A fitted model's guesses for known or invented materials.

When Ni2Cr9 in P-1 is calculated with ML-r2SCAN, the B/G is 1.16.
We ran ML-r2SCAN on tetragonal Sc₄NiCu₃ in P4/mmm and found that its B/G is 2.3.